| compound | space group | functional | estimated excess of the optical onset over the energy gap [eV] |
|---|---|---|---|
| La2MgO4 | Cmce | ML-r2SCAN shifted to the HSE06 gap | 0.694 |